Crystal & Space group & Theory & Result \\
\hline
Mn$_2$BaP$_2$ & P-3m1 & ML-r2SCAN, quasi-harmonic to first order & direction-averaged linear expansion coefficient α$_L$(300 K) computed with the r2SCAN functional 12 ppm/K \\
NbAlPtO$_6$ & P2$_1$2$_1$2 & ML-r²SCAN & α$_V$/3 at 300 K 4 ppm/K \\
GaTa$_3$V$_3$Ge & Ia-3 & ML-r2SCAN, quasi-harmonic to first order & direction-averaged linear expansion coefficient α$_L$(300 K) computed with the r2SCAN functional 8 ppm/K \\
zincblende AlSb & - & ML-r2SCAN+rVV10 & α$_V$/3 at 300 K 4 ppm/K \\
HfTi$_2$ & P-31m & ML-r²SCAN & α$_V$/3 at 300 K 7 ppm/K \\
PtNiO$_3$ & C2/m & ML-r²SCAN & α$_V$/3 at 300 K 6 ppm/K \\
La$_4$C$_5$ & Pbam & ML-r²SCAN & α$_V$/3 at 300 K 9 ppm/K \\
MnCrO2 & P4/mmm & ML-r2SCAN, quasi-harmonic to first order & direction-averaged linear expansion coefficient α$_L$(300 K) computed with the r2SCAN functional 9 ppm/K \\
Sc$_3$CaC$_4$ & Pm-3m & ML-r2SCAN, quasi-harmonic to first order & direction-averaged linear expansion coefficient α$_L$(300 K) computed with the r2SCAN functional 9 ppm/K \\
Ca$_2$SiO$_4$ & R-3 & ML-r²SCAN & α$_V$/3 at 300 K 3 ppm/K \\
CrAlO$_3$ & C2/c & ML-r²SCAN & α$_V$/3 at 300 K 4 ppm/K \\
IrMo$_6$Nb$_2$Ho$_2$ & P-3m1 & ML-r²SCAN & α$_V$/3 at 300 K 6 ppm/K \\
CoFeMgGe$_2$ & P-62m & ML-r2SCAN, quasi-harmonic to first order & direction-averaged linear expansion coefficient α$_L$(300 K) computed with the r2SCAN functional 14 ppm/K \\
VLa$_2$N$_3$ & Immm & ML-r2SCAN, quasi-harmonic to first order & direction-averaged linear expansion coefficient α$_L$(300 K) computed with the r2SCAN functional 8 ppm/K \\
La$_4$C$_3$ & I-43d & ML-r²SCAN & α$_V$/3 at 300 K 11 ppm/K \\
CdCaBi & F-43m & ML-r²SCAN & α$_V$/3 at 300 K 20 ppm/K \\